Within ML-r2SCAN+rVV10 with HSE06 band edges, I-42m V3S(100) on C2221 Y3TaO7(010), fit 2 (remark: this method failed a lab check) is found to have an electron barrier of 1.05 eV. a Ni7Co6ZnSc2(100) slab (P4/mmm) was studied in ML-DFT-PBEsol, where its surface energy equals 2.33 J/m². Zr on Y's site in YTa2O5N (Pna21) (in the growth that favours it most) was studied in ML-r2SCAN with HSE06 band edges (remark: further charges may be stable), where its formation energy with Fermi level in mid gap equals -0.49 eV. Within ML-r2SCAN+rVV10, 2L-V2NS2 (remark: this method failed a lab check) is found to have a work of separation of 0.373 J/m².